formula & method & interfacial energy σ [J/m²] \\
\hline
Si(111) covered by Rh$_{2}$Sn, with N segregation & ML-r2SCAN & -0.99 \\
TaPt2 on BP(001) & ML-r2SCAN & 1.51 \\
CdSe(000$\bar{1}$) covered by ZrSi & ML-r2SCAN & -0.15 \\
Cd on Ga2AsP(001) & ML-r2SCAN & 0.64 \\
Ga$_{2}$AsSb(001) covered by Pd$_{5}$B$_{2}$ & ML-r2SCAN & 0.28 \\
CdS(0001) covered by Fe$_{3}$Si & ML-r2SCAN & 1.62 \\
4H-SiC(0001) covered by Tb & ML-r2SCAN & 0.70 \\
ZnO(000$\bar{1}$) covered by ZrPt$_{3}$ & ML-r2SCAN & 0.36 \\
BP(001) covered by HfB$_{2}$ & ML-r2SCAN & 2.48 \\
Mo2N on GaN(10-10) & ML-r2SCAN & 1.73 \\
Ga$_{2}$AsSb(110) covered by Hf$_{5}$Si$_{3}$ & ML-r2SCAN & 0.64 \\
α-Ga$_{2}$O$_{3}$(0001) covered by LaZn$_{5}$ & ML-r2SCAN & -1.94 \\
β-Ga$_{2}$O$_{3}$(001) covered by Ir$_{2}$Si & ML-r2SCAN & 1.23 \\
diamond(001) covered by LaSi & ML-r2SCAN & 3.58 \\
c-BN(110) covered by ErAs & ML-r2SCAN & 3.25 \\
SiGe(001) covered by Ru$_{2}$Si & ML-r2SCAN & 0.21 \\